Estimates for ideal, clean interfaces

[estimated r²SCAN+rVV10] orthorhombic AlGaN2(100) [wurtzite (11-20)] with a tetragonal BiOCl(001) overlayer: work of interfacial separation = 0.38 J m-2
[estimated r²SCAN+rVV10] trigonal Ti2O(10-10) with a delafossite PtCoO2(11-20) overlayer: work of interfacial separation = 5.04 J m-2
[estimated r²SCAN+rVV10] I4/mcm Pt3Ge(112) on P21/c Sr2B2O5(001) (remark: this method failed a lab check: work of separation): work of interfacial separation = 1.23 J m-2
[estimated r²SCAN+rVV10] monoclinic AlNbO4(110) with a TaN(10-10) (P-6m2) overlayer (remark: this method failed a lab check: work of separation): work of interfacial separation = 0.76 J m-2
[estimated r²SCAN+rVV10] rhombohedral RbHoS2(10-11) with a tetragonal La2O2Te(102) overlayer: work of interfacial separation = 0.76 J m-2
[estimated r²SCAN+rVV10] trigonal CdAs2O6(10-10) with a rhombohedral LiPb(10-11) overlayer (remark: this method failed a lab check: work of separation): work of interfacial separation = 2.24 J m-2
[estimated r²SCAN+rVV10] monoclinic BaBiO3(010) with a pyrite-type RuTe2(110) overlayer: work of interfacial separation = 1.26 J m-2
[estimated r²SCAN+rVV10] Fm-3m HfN(100) on Pm-3m SrTl(100): work of interfacial separation = 1.42 J m-2
[estimated r²SCAN+rVV10] Pm-3m HoHg(111) on Cmcm Pd3S(001): work of interfacial separation = 3.69 J m-2
[estimated r²SCAN+rVV10] bcc W(111) with an antifluorite Rh2P(111) overlayer: work of interfacial separation = 4.57 J m-2
[estimated r²SCAN+rVV10] cubic DyH2(111) with a monoclinic NbSb2(10-1) overlayer: work of interfacial separation = 1.42 J m-2
[estimated r²SCAN+rVV10] F-43m ScPdSb(100) on F-43m ScNiSb(100): work of interfacial separation = 2.42 J m-2
[estimated r²SCAN+rVV10] trigonal CaCd2Sb2(10-11) with a cubic FeRh(100) overlayer (remark: this method failed a lab check: work of separation): work of interfacial separation = 1.79 J m-2
[estimated r²SCAN+rVV10] rhombohedral KDyS2(0001) with an α-Pt2Si(101) overlayer (remark: this method failed a lab check: work of separation): work of interfacial separation = 0.51 J m-2
[estimated r²SCAN+rVV10] hexagonal SrIn2P2(0001) with a cubic TiIr3(111) overlayer (remark: this method failed a lab check: work of separation): work of interfacial separation = 2.73 J m-2
[estimated r²SCAN+rVV10] tetragonal WSi2(101) with a bcc V(111) overlayer: work of interfacial separation = 4.98 J m-2
[estimated r²SCAN+rVV10] I41md NbP(101) on P-1 In4Sn3O12(100) (remark: this method failed a lab check: work of separation): work of interfacial separation = 2.07 J m-2
[estimated r²SCAN+rVV10] Pmmn Cu3Sn(021) on I41/amd Mg2NF(101) (remark: this method failed a lab check: work of separation): work of interfacial separation = 1.1 J m-2
[estimated r²SCAN+rVV10] Fm-3m HfN(100) on I-42d MgGeAs2(110) (remark: this method failed a lab check: work of separation): work of interfacial separation = 1.6 J m-2
[estimated r²SCAN+rVV10] Fm-3m GeTe(100) on P-3m1 CaMg2Sb2(0001): work of interfacial separation = 0.71 J m-2
[estimated r²SCAN+rVV10] hexagonal Nb2GaC(10-10) with a cubic ZrN(100) overlayer: work of interfacial separation = 2.8 J m-2
[estimated r²SCAN+rVV10] hexagonal MoS2(0001) with a wurtz-stannite AgCd2GaS4(100) overlayer: work of interfacial separation = 0.29 J m-2
[estimated r²SCAN+rVV10] rhombohedral KErS2(0001) with a rhombohedral RbLuSe2(11-20) overlayer: work of interfacial separation = 0.41 J m-2
[estimated r²SCAN+rVV10] P63/mmc Hf(0001) on P-3m1 CaMg2As2(0001) (remark: this method failed a lab check: work of separation): work of interfacial separation = 1.5 J m-2